Estimates for ideal, clean interfaces

Formula, Functional, Remark, Separation work [J m⁻²]
Fm-3m Ag(110) on P21/c Ba2TiO4(001), ML-r2SCAN+rVV10, this method failed a lab check: work of separation, 0.67
orthorhombic CoGe2 (201)/tetragonal InGaP2 (112) [zincblende (110)] interface, ML-r2SCAN+rVV10, this method failed a lab check: work of separation, 1.29
Fm-3m Co2FeAl(110) on P63/mmc Dy(10-10), ML-r2SCAN+rVV10, -, 3.05
Pm-3m PdCu3(111) on P63/mmc InSe(0001), ML-r2SCAN+rVV10, this method failed a lab check: work of separation, 0.9